Estimates, from a fitted model

# ML-estimated energy gap [eV]; ML-estimated bulk modulus B [GPa]; ML-estimated volume per atom [Å³]; ML-estimated melting temperature [K]; ML-estimated thermal expansion coefficient [10⁻⁶/K]
GdV2BiSe8 = 0.54, 45, 24.5, 1200, 12
LaMg3P3 = 1.12, 59, 22.6, 1700, 11
La3Mo(ClO2)3 = 3.36, 80, 16.37, 1600, 13
Nd1.92Bi0.08Zr2O7 = 4.49, 170, 13.87, 2400, 9
K0.38Na0.62Cu3S2 = 1.41, 52, 17.18, 1100, 28
Ca3Hf3SeF20 = 5.70, 48, 16.72, 1200, 7.6
K6Cd3FeI14 = 2.55, 13, 40.2, 670, 29
Cu0.5GePb1.75S3.2Se0.8 = 1.36, 39, 24.0, 1000, 13
NaAs(PSe3)2 = 1.99, 20, 25.5, 690, 20
Cu1.37Ag0.63ZnSnSe4 = 0.98, 57, 23.8, 1100, 9
AgZrI0.5Br1.5 = 0.98, 39, 25.2, 1100, 19
SrMgZnN2 = 2.17, 100, 14.42, 1500, 11
BaLi2Ge0.9Si0.1Se4 = 2.51, 36, 25.3, 1200, 17
BaScCuP3O11 = 3.26, 65, 13.04, 1500, 8
Ba0.98Sr0.02Yb2O4 = 4.35, 120, 14.99, 2400, 11
GaSb2H15C5Cl3.8I0.2 = 3.55, 9, 14.38, 370, 29